Task: estimate the ML-r2SCAN+rVV10 result for W (110) deposited on TiSi-terminated Ti₅Si₃ (101̄1) (Mn5Si3 type) (remark: this method failed a lab check).
Answer: ideal work of separation (W_sep) 4.40 J m⁻²

Q: What does an ML model of the study of a defect (r2SCAN+rVV10, against HSE06's band edges) give for a terbium atom occupying a magnesium lattice site in C20 F28 Mg1 N2 (P1̄) (remark: further charges may be stable)?
A: The defect formation enthalpy at mid-gap E_F under the growth conditions most favourable to the defect is 2.34 eV.

Q: What does ML-DFT-r2SCAN give for As4 La3 Rh4 (105) (Immm)?
A: The workfunction is 3.55 eV.

Task: estimate the ML-DFT-r2SCAN result for Ga1 La1 P1 Rh2 (001) (P4/nmm).
Answer: workfunction 3.14 eV

Task: estimate the ML-DFT-PBEsol result for C8 Li1 (P6/mmm).
Answer: electrical resistivity at 300 K 3.92 uOhm cm

Task: estimate the ML-r2SCAN+rVV10 result for non-crystalline SiO₂-GeO₂-MgO (30 mol% GeO₂ and 6 mol% MgO, balance SiO₂) (remark: a learned potential made the glass).
Answer: Young's modulus 61 GPa

Q: What does ML-DFT-r2SCAN give for Ag2 N4 O8 Pd1 (P2₁/c)?
A: The effective mass of a hole (m*_h) is 4.1 mₑ.

Q: What does ML-r2SCAN with HSE06's shift give for non-crystalline CaO/TiO₂-doped SiO₂ (16 mol% CaO and 5 mol% TiO₂) (remark: a learned potential made the glass; this method failed a lab check)?
A: The estimated Tauc band gap is 4.92 eV.

Task: estimate the ML-r2SCAN+rVV10 result for Be1 Si1 Te2 (R3m).
Answer: incompressibility 41.0 GPa

Task: estimate the ML-DFT-r2SCAN result for Ni3 Pd1 (P6₃/mmc).
Answer: E_form 0.06 eV/atom

Q: What does ML-r2SCAN+rVV10 give for non-crystalline C₀.₄₅N₀.₂₉Si₀.₁₅H₀.₁₁ (3.127 g/cc) (remark: a learned potential made the glass)?
A: The ΔE_form is -0.12 eV/atom.

Q: What does ML-DFT-r2SCAN give for amorphous Si51Mg18Al18B13 oxynitride with 20% N (remark: a learned potential made the glass)?
A: The total dielectric constant (electronic + ionic) is 6.41.

Task: estimate the ML-DFT-HSE06 result for a fluorine atom occupying an oxygen lattice site in Ga2 O3 (C2/m) (remark: further charges may be stable).
Answer: (+/0) level relative to the valence band maximum 4.23 eV

Q: What does ML-r2SCAN+rVV10 give for non-crystalline Se₉₄W₆ (remark: a learned potential made the glass)?
A: The ρ is 4.37 g/cm^3.

Task: estimate the ML-DFT-r2SCAN result for Ag2 In3 Sc3 (Cmcm).
Answer: estimated bandgap energy 0.00 eV

Q: What does ML-r2SCAN with HSE06's shift give for amorphous Ge37Sb8Te36Se19 (remark: a learned potential made the glass; this method failed a lab check)?
A: The estimated Tauc band gap is 0.58 eV.